Machine-learning estimates for real and hypothetical materials (not simulated directly):

Rb$_2$Cr$_6$Te$_5$Se$_5$ (C2/m)
functional: ML-r2SCAN meta-GGA
Curie Weiss temperature: 360 K

Mg4Al4Co3IrPt4 (I4/mmm)
functional: ML-r2SCAN meta-GGA
reflectance (550 nm): 55.9 %

Ni$_5$KSe (P4/mmm)
functional: ML-r2SCAN meta-GGA
interband ε2 (1.25 eV): 30.8

V$_3$Sn in contact with AlN(0001)
functional: ML-r²SCAN with HSE06 band edges
remark: this method failed a lab check
hole barrier: 3.44 eV

Hg4SiO4 (Pc)
functional: ML-r²SCAN+rVV10
density: 9.6 g/cm³

NbIn$_{11}$Ni$_8$Rh$_5$ (P$\bar{4}$2c)
functional: ML-r2SCAN meta-GGA
lead of parallel spins over the best other order: -1 meV per magnetic atom

Fm$\bar{3}$m Au(110) on a Pbca PdSe$_2$(001) substrate
functional: ML-r²SCAN+rVV10
interface dipole: 0.36 eV

Bi3GaF4 (Cmcm)
functional: ML-r²SCAN+rVV10
volume: 21.6 Å³ per atom

InGaGe2S5 (Cmc21)
functional: ML-r²SCAN+rVV10
hole density of states mass: 1.75 m_e

TlAlO$_2$ (I$\bar{4}$2d)
functional: ML-r²SCAN+rVV10
density: 7.21 g/cm³

P$_2$Te (P$\bar{3}$m1)
functional: ML-r²SCAN+rVV10
vibrational free energy (1000 K): -372 meV/atom

Sr$_2$Ga$_2$SiS$_7$ (P2$_1$)
functional: ML-r2SCAN meta-GGA
Debye temperature: 304 K

CdCr(SO$_4$)$_2$ (C2/m)
functional: ML-r²SCAN+U
largest atomic moment: 3.15 μB

NiNb2Se2O10 (P-1)
functional: ML-r²SCAN+U
distance to the next valence band of its spin: 0.058 eV

Sc$_4$SiBr$_6$ (Pbam)
functional: ML-r²SCAN+rVV10
interband ε2 (1 eV): 1.15

InSnS$_3$ (P$\bar{3}$1m)
functional: ML-r²SCAN+rVV10 shifted to the HSE06 gap
efficiency of an ideal solar cell 0.5 μm thick by direct absorption: 14.3 %

K$_3$AgH$_4$ (Cmmm)
functional: ML-r²SCAN shifted to the HSE06 gap
Abbe number: 14.4

Sr$_2$AuSn (P2$_1$/m)
functional: ML-r2SCAN meta-GGA
daylight through a 10 nm film: 39.2 %

Nb$_2$TcMoPb$_2$O$_9$ (C2)
functional: ML-r²SCAN+rVV10 and r²SCAN
size of hydrostatic d: 8.39 pC/N

Pnma SrY2O4(001) on Fd-3m Ge(110)
functional: ML-r²SCAN+rVV10 with HSE06 band edges
conduction offset (film less substrate): 1.13 eV

Ba$_2$RuMnO$_6$ (I4/m)
functional: ML-r2SCAN meta-GGA
interband ε2 (5 eV): 3.14

Lu$_2$SiO$_4$S (Cmce)
functional: ML-HSE06 hybrid DFT
electronic polarisability: 12.9 Å³ per formula unit

CaRu$_2$B$_6$ (Immm)
functional: ML-r2SCAN meta-GGA
volume: 9.90 Å³ per atom

Sr$_2$RhZn$_5$ (I4mm)
functional: ML-r2SCAN meta-GGA
mean interband ε2 from 800 to 2500 nm: 38.9

Cu$_2$SnGeSe$_4$ (Pmn2$_1$), In atom occupying a Sn lattice site
functional: ML-DD-RSH-CAM
remark: further charges may be stable
transition level below conduction band (0/-1): 0.74 eV

Cs$_2$La$_2$TeS$_5$ (P4$_2$/mnm), at 300 K
functional: ML-r2SCAN meta-GGA
lattice thermal conductivity: 1.20 W/(m K)

Y$_3$Cu$_2$Ge$_3$ (Cmcm)
functional: ML-r2SCAN meta-GGA
states at the Fermi level: 0.363 per eV per atom

BaCaTi$_2$O$_6$ (Fm$\bar{3}$m), at 300 K
functional: ML-r²SCAN+U
lattice thermal diffusivity: 1.41 mm²/s

Si4Mo5Ir (Immm)
functional: ML-r2SCAN meta-GGA
largest atomic moment: 0.350 μB

Ba$_5$Ca$_2$Nb$_2$SeCl$_2$O$_{10}$ (C2/c)
functional: ML-r2SCAN meta-GGA
transverse sound speed: 2.71 km/s

HfV2Si (R-3m)
functional: ML-r2SCAN meta-GGA
unscreened plasma energy of free electrons: 2.77 eV

LaSi18Ir4Pd (I41/amd)
functional: ML-r2SCAN meta-GGA
reflectance (633 nm): 48.6 %